Estimates, from a fitted model

# ML-estimated E_g [electron-volts]; ML-estimated Debye temperature [K]; ML-estimated enthalpy of formation [eV/atom]; ML-estimated linear thermal expansion coefficient [10⁻⁶/K]; ML-estimated hardness H [GPa]
Rb2LiInCl6 | 5.1 210 -1.95 34 0.88
AgCdLuSe₃ | 1.8 180 -1.08 10 1.30
Mo₀.₀₅Te₀.₉₅O₂ | 3.3 250 -1.16 16 3.55
Ba₃Al₂P₄ | 1.8 280 -1.16 11 4.07
K₇Cu₃₆O₂₂ | 2.0 220 -0.79 15 2.39
LiPbN | 1.0 220 -0.15 20 2.64
NdBiFe₁.₉Mn₀.₁O₆ | 1.8 380 -2.16 10 6.5
Rb₃CoBr₅ | 3.3 140 -1.62 33 0.58
Na₂MnSn₃S₈ | 1.7 240 -0.80 17 1.26
In₂FeS₃.₄Se₀.₆ | 1.3 240 -0.69 10 2.71
GaSb₀.₁₄P₀.₈₆ | 1.9 400 -0.45 5.2 8.0
SrMnH₉ | 2.7 430 -0.16 20 2.29
MgSrSiS₄ | 4.1 330 -1.61 13 2.96
SiHgO₃ | 3.7 300 -2.03 11 5.1
ZrTa2O7 | 3.8 470 -3.26 3.7 9.3
Na2Ba3Ta2O9 [R32] | 4.4 340 -3.04 14 5.9